Estimates, from a fitted model

Columns: ML-estimated formation enthalpy [eV/atom]; ML-estimated Debye temperature Θ_D [K]
MgZrO3 = -3.52 620
Co4Ge13 = -0.11 380
FeLa6Si5 = -0.76 270
In13K = -0.08 130
Sn8Ru = -0.15 200
Zr2Dy2O7 = -3.83 520
V2Al5 = -0.26 670
Zr3K2O7 = -3.35 500
HfAl0.83Zn2.17 = -0.40 350
TeO1.8N0.2 = -0.98 230
NiZnTi2 = -0.30 380
FeIn6 (Cmcm, orthorhombic) = -0.01 190
ScOCl (P21/c, monoclinic) = -3.34 370
Cu6Sb4Se9 (P1, triclinic) = -0.23 200
PbS2 = -0.36 210
GaH3O3 = -1.48 520
Sc0.1V0.9Se1.043 = -1.00 320
W2Cl = -0.26 240
lutetium iron garnet (Fe5Lu3O12) = -2.55 490
Cs4Si23 (Pm-3n) = -0.08 410
BiAg3S3 = -0.21 130
KOZn = -1.36 280
K2NCl6 = -0.97 180
Zn2PBr7 = -0.81 130
AlAgH2CO5 = -1.67 400
BeCs2F4 = -3.32 190
Pt0.21Ni0.79O2 = -0.76 430
Fe2Cd4O16S3 = -1.61 380
CrCd = 0.11 270
NdRbF4 = -3.96 290
PCl5 = -0.75 160
O4Ni = -0.38 380